| compound | space group | system | theory | VBM depth below vacuum [eV] |
|---|---|---|---|---|
| Lu2ScAl2In2GaO12 | Amm2 | (102) surface | ML-r2SCAN meta-GGA | 6.14 |